All results below come from a machine-learned surrogate that estimates what the named method would give; none is a calculation or measurement. Some random noise has been added.

With the surrogate r2SCAN functional, the impurity-modified work of separation for Rh(001) in contact with 4H-structured SiC(101̄0) across an interface containing oxygen at a dose of 7.5e14 cm^-2 (remark: not checked against measurements) works out to 2.0 J m⁻².
Checked the surrogate r2SCAN relaxed interfacial work of separation for an interface holding 9.1 atoms of fluorine per square nanometre between Ag(001) and BaF₂(111) (remark: not checked against measurements) and got 0.6 J m⁻².
The relaxed adhesion energy (work per area to split the interface, minimized over which surface keeps the impurity) that surrogate r²SCAN+rVV10 assigns to Mo(110) in contact with Na₂O(111) across an interface containing 0.80 ML of carbon (remark: this method failed a lab check: a work of adhesion's change between two substrates) is 1.17 J m⁻².
Estimated relaxed work of separation (cost per unit area of detaching the film, with the impurity on the more favourable face) for a layer of TiN(001) on a substrate of Zr-terminated SrZrO₃(010) with 1.3e15 boron atoms per square centimetre sandwiched between them (remark: not checked against measurements) (surrogate r2SCAN): about 1.1 J m⁻².
The surrogate r²SCAN+rVV10 data give the relaxed work of separation (cost per unit area of detaching the film, with the impurity on the more favourable face) for LiNbO₃(112̄0) coated with Pt(001), with 1 ML of zirconium at the boundary (remark: this method failed a lab check: a work of adhesion's change between two substrates) as 3.9 J m⁻².
Within the surrogate HSE06 approximation, the pair binding energy for neutral pair from neutral constituents (positive means attraction) for the Li–Nb complex (Li_Si–Nb_i) in zinc blende Si0.5Ge0.5 (F-43m, cubic, compositionally ordered alloy) takes the value 2.46 eV.
For substitutional Ti adjacent to N in an interstitial position in diamond-cubic germanium, we find the surrogate HSE06 binding energy (positive if they attract) (between neutral defects) to be about 2.4 eV.
We report the surrogate r2SCAN dopant segregation energy (positive if the dopant prefers the semiconductor interior to every interface site) for an interstitial iron atom at the interface that SiGe₃(001) forms with a-Y₀.₈Ta₀.₂O₁.₇ (remark: an idealized interface; a learned potential made the glass) as -0.6 eV.
